Formula, Symmetry, Case, Theory, Remark, Result
amorphous Cu71Al15Si14 oxide, -, -, ML-r2SCAN+rVV10, a learned potential made the glass, mass density 4.59 g/cm^3
SrBeSiS4, P4122, -, ML-r²SCAN, -, G 25.7 GPa
Cu(001) on Li2O(110) (antifluorite structure), -, -, ML-r2SCAN+rVV10 with HSE06 band edges, -, Schottky barrier to the conduction band 3.50 eV
K3SiTe3, P4/mmm, -, ML-r²SCAN, -, G 9.9 GPa
Sr2ZrIrO6, Fm-3m, -, ML-r²SCAN, -, plasma frequency ω_p 2.23 eV
CsCuTiSeS2, P-1, at 300 K, ML-r²SCAN, -, lattice contribution to thermal conductivity in the isotopically pure limit 1.16 W/m-K
Nb3Os/GaN (10-10) contact, -, -, ML-r2SCAN with HSE06 band edges, this method failed a lab check, Schottky barrier to the conduction band 0.78 eV
AlB2-type YSi2 (10-11)/rhombohedral NaLuS2 (10-14) Schottky contact, -, -, ML-r2SCAN+rVV10 with HSE06 band edges, this method failed a lab check, Schottky barrier to the conduction band 0.99 eV
K3NbTeO3, Pm, -, an ML model of an optimally tuned hybrid with spin-orbit coupling, -, estimated bandgap energy 4.78 eV
"B2O3–Ga2O3 glass (53 mol% B2O3, 47 mol% Ga2O3)", -, -, ML-r2SCAN with HSE06's shift, a learned potential made the glass; this method failed a lab check, estimated optical band gap (Tauc) 4.98 eV
HgZnSeS, P21/c, -, ML-r²SCAN, -, estimated bandgap energy 0.87 eV
SbCl3, Fm-3m, -, ML-r²SCAN, -, electronic dielectric permittivity ε_el (r2SCAN meta-GGA) 4.05
BaFe2SeF13, I-4m2, -, ML-HSE, -, estimated bandgap energy 1.98 eV
Ta75In14Ga11 glass (at.%), -, -, ML-r2SCAN+rVV10, a learned potential made the glass, mass density 14.24 g/cm^3
(SnO2)0.348(CaO)0.283(SiO2)0.283(In2O3)0.087 glass, -, -, ML-r2SCAN with HSE06's shift, a learned potential made the glass; this method failed a lab check, estimated optical band gap (Tauc) 3.58 eV
MgTa6S8, R-3, -, ML-r²SCAN, -, G 61 GPa